Machine-learning estimates, not calculations

Formula  Method  Remark  Interface separation energy [J/m²]
TaRu (111) grown on TiSi$_{2}$ (021) (Cmcm)  estimated r2SCAN+rVV10  -  4.28
PtSn$_{2}$ (111) grown on MgBe$_{2}$N$_{2}$ (0001)  estimated r2SCAN+rVV10  this method failed a lab check: work of separation  0.39
HfMo$_{2}$ (110) grown on CeO$_{2}$ (110)  estimated r2SCAN+rVV10  this method failed a lab check: work of separation  3.49
PdCoO$_{2}$ (01$\bar{1}$2) grown on Ag$_{2}$GeS$_{3}$ (110)  estimated r2SCAN+rVV10  this method failed a lab check: work of separation  1.12